Cd₄Sb₄S₇O₇ [#152], Oᵢ, under the most favorable growth conditions for the defect / ML-r2SCAN with HSE06 band edges (remark: further charges may be stable) / defect formation energy E^f for a mid-gap Fermi level: 1.44 eV
Cu₂MgTiTe₄ [#15], V_Cu / an ML model of the study of a defect (r2SCAN, against HSE06's band edges) (remark: further charges may be stable) / defect formation energy E_f (EF at midgap, most favorable chemical potentials): 0.12 eV
ErGaS2 [P21/c], interstitial Ga, in the growth that favours it most / ML-r2SCAN with HSE06 band edges (remark: further charges may be stable) / defect formation energy E^f for a mid-gap Fermi level: 1.50 eV
InSe [P63/mmc], interstitial Pd / an ML model of the study of a defect (r2SCAN+rVV10, against HSE06's band edges) (remark: further charges may be stable) / defect formation energy E_f (EF at midgap, most favorable chemical potentials): 1.15 eV
Ag2GaAlTe4 [I-4], Mg on Ga's site, in the growth that favours it most / ML-r2SCAN+rVV10 with HSE06 band edges (remark: further charges may be stable) / defect formation energy E^f for a mid-gap Fermi level: 0.06 eV
Bi₂SnSe₄ [#63], V_Se, under the most favorable growth conditions for the defect / ML-r2SCAN+rVV10 with HSE06 band edges (remark: further charges may be stable) / defect formation energy E^f for a mid-gap Fermi level: 0.67 eV
CuCrZrSe₄ [#91], Znᵢ, under the most favorable growth conditions for the defect / ML-r2SCAN+rVV10 with HSE06 band edges (remark: further charges may be stable) / defect formation energy E^f for a mid-gap Fermi level: 1.11 eV
ordered Mg₀.₂₅Zn₀.₇₅Se [#121], Mg_Zn, under the most favorable growth conditions for the defect / ML-r2SCAN with HSE06 band edges (remark: further charges may be stable) / defect formation energy E^f for a mid-gap Fermi level: 0.01 eV
Lu₂Hf₂In₆Pt₃O₁₆ [#4], Ca_In, under the most favorable growth conditions for the defect / ML-r2SCAN with HSE06 band edges (remark: further charges may be stable) / defect formation energy E^f for a mid-gap Fermi level: 0.57 eV
Al₁₆Si₈Se₇S [#82], V_Se, under the most favorable growth conditions for the defect / ML-r2SCAN+rVV10 with HSE06 band edges (remark: further charges may be stable) / defect formation energy E^f for a mid-gap Fermi level: 2.34 eV
CaNiO₂ [#63], V_O, under the most favorable growth conditions for the defect / ML-r2SCAN with HSE06 band edges (remark: further charges may be stable) / defect formation energy E^f for a mid-gap Fermi level: 1.71 eV
Sb2Se3 [Pnma], interstitial H / an ML model of the study of a defect (r2SCAN+rVV10, against HSE06's band edges) (remark: further charges may be stable) / defect formation energy E_f (EF at midgap, most favorable chemical potentials): 1.07 eV